Within ML-r2SCANh, MnCu4Rh3O8 (Ibam) is found to have a formation energy of -1.0 eV/atom.
GaLiN2OZr (#44) was studied in ML-r2SCAN+rVV10, where its formation energy equals -1.7 eV/atom.